Machine-learning estimates, not calculations

We ran surrogate r2SCAN+rVV10 on a trigonal PtSe2(0001)/tetragonal TiSb2(112) junction and found that its work of separation is 0.58 J/m2. We ran surrogate r2SCAN+rVV10 on a fcc Ni(111)/tetragonal CuAl2(101) junction and found that its work of separation is 3.63 J/m2. When a bcc Mo(100)/orthorhombic CaBr2(100) junction is calculated with surrogate r2SCAN+rVV10 (remark: this method failed a lab check: work of separation), the work of separation is 0.72 J/m2. When an α-Ga(001)/hexagonal LiO(10-10) junction is calculated with surrogate r2SCAN+rVV10 (remark: this method failed a lab check: work of separation), the work of separation is 0.48 J/m2. When a cubic ErSb(100)/cubic LaRh2(100) junction is calculated with surrogate r2SCAN+rVV10, the work of separation is 2.11 J/m2. We ran surrogate r2SCAN+rVV10 on a cubic LuRh2(100)/hexagonal Ti5Si3(0001) junction and found that its work of separation is 4.68 J/m2. When an orthorhombic ZrSi(010)/tetragonal PdHg(110) junction is calculated with surrogate r2SCAN+rVV10, the work of separation is 2.2 J/m2. When a perovskite CaSnO3(100)/cubic InSb(110) junction is calculated with surrogate r2SCAN+rVV10, the work of separation is 0.79 J/m2. We ran surrogate r2SCAN+rVV10 on a fcc Au(110)/rutile RuO2(110) junction and found that its work of separation is 1.31 J/m2. We ran surrogate r2SCAN+rVV10 on a L12 VRh3(111)/cubic CoGa(111) junction and found that its work of separation is 4.41 J/m2. We ran surrogate r2SCAN+rVV10 on an orthorhombic SrHfO3(010)/tetragonal LaOBr(001) junction and found that its work of separation is 0.55 J/m2. When a tetragonal Ti5Se4(110)/hexagonal Ta2AlC(0001) junction is calculated with surrogate r2SCAN+rVV10, the work of separation is 2.43 J/m2.